Q: What does ML-r2SCAN+rVV10 give for a-(SnO2)0.78(BaO)0.18(ZnO)0.04 (remark: a learned potential made the glass)?
A: The formation energy is -1.9 eV/atom.

Q: What does ML-r2SCAN+rVV10 give for amorphous Al93Si5B2 oxynitride with 50% N (remark: a learned potential made the glass)?
A: The formation energy is -2.2 eV/atom.

Q: What does ML-r2SCAN+rVV10 give for a-As47B23Te30 (remark: a learned potential made the glass)?
A: The formation energy is 0.1 eV/atom.

Q: What does ML-r2SCAN+rVV10 give for a-W0.48Al0.3Y0.11Ca0.11O1.128N0.691 (remark: a learned potential made the glass)?
A: The formation energy is -2.1 eV/atom.

Task: estimate the ML-r2SCAN+rVV10 result for Nb69Ge9Sb22 metallic glass (remark: a learned potential made the glass).
Answer: formation energy -0.2 eV/atom

Task: estimate the ML-r2SCAN+rVV10 result for a-Si56C44 (at.%, ρ = 2.694 g/cm³) (remark: a learned potential made the glass).
Answer: formation energy 0.2 eV/atom

Q: What does ML-r2SCAN give for a-W26Ni20B30P24 (remark: a learned potential made the glass)?
A: The formation energy is -0.1 eV/atom.

Task: estimate the ML-r2SCAN+rVV10 result for a-As54Te18Se28 (remark: a learned potential made the glass).
Answer: formation energy 0.1 eV/atom